Zr3Cr2Ni6PbO23 (P21/c), N on O's site, in the growth that favours it most / ML-r²SCAN+rVV10 with HSE06 band edges (remark: further charges may be stable) / formation energy with Fermi level in mid gap 4.2 eV
As$_{5}$Se$_{57}$Sb$_{29}$Te$_{9}$ glass / ML-r²SCAN+rVV10 (remark: a learned potential made the glass) / formation energy -0.1 eV/atom